Formula, Space group, Theory, Result
Au3 Ga3 Pd12 Ti2, P4mm, ML-r2SCAN, plasma frequency 3.38 eV
Sb2 Sr6 V1, P-62m, ML-r2SCAN+rVV10, plasma frequency 0.91 eV
Ag3 Mg2 Pt1 Si2 Y2, Immm, ML-r2SCAN, plasma frequency 3.83 eV
Ca3 Ge4 La3 Ni8 Si4, C2, ML-r2SCAN, plasma energy in r2SCAN 2.57 eV
Ga2 Ge1 Nb5, I4/mcm, ML-r2SCAN, plasma frequency 3.01 eV
Ti3NiRh2GaAl2, Amm2, ML-r2SCAN, plasma frequency 1.62 eV
B6 Ba3 Rh8, Fmmm, ML-r2SCAN, plasma frequency 2.90 eV
Au4 Bi4 Ca6 Fe9 Pt1, P4mm, ML-r2SCAN, plasma frequency 2.40 eV
Hf2 Ir3 Y2, R-3m, ML-r2SCAN, plasma frequency 3.80 eV
Al3 Cu1 Sr1, I4mm, ML-r2SCAN, plasma frequency 5.74 eV
C2 Mo3 Ta2 Ti1, P3m1, ML-r2SCAN, plasma frequency 3.89 eV
Al2 Co1 La1, Cmcm, ML-r2SCAN, plasma frequency 3.23 eV
In3 Pd1 Pt2, Cmmm, ML-r2SCAN, plasma frequency 7.05 eV
Al1 Au6 Ba2 Zn1, C2/m, ML-r2SCAN, plasma frequency 3.74 eV
C1 Hf3 S7 Sc2 Tl6, P63/mmc, ML-r2SCAN, plasma frequency 2.79 eV
Al1 Co3 Ti2, P4/mmm, ML-r2SCAN, plasma frequency 3.44 eV
Ba1 Ga3 Pd2, Cmcm, ML-r2SCAN, plasma frequency 3.39 eV
Fe1 Nb6 Ru1, I4/mmm, ML-r2SCAN, plasma frequency 4.61 eV
Ga1 Mn2 Pt3, C2/m, ML-r2SCAN, plasma frequency 3.26 eV
Al3 Ni4 Si1, P21, ML-r2SCAN, plasma frequency 4.15 eV
Pt3 Sc2 Zr1, P4/mmm, ML-r2SCAN, plasma frequency 6.12 eV
Au1 Pd9 Pt2, P4/mmm, ML-r2SCAN, plasma frequency 5.34 eV
Zr12Nb2SiAu, P4/mmm, ML-r2SCAN, plasma frequency 3.41 eV
Ag2 Ca3 Hf7, R-3m, ML-r2SCAN, plasma frequency 2.36 eV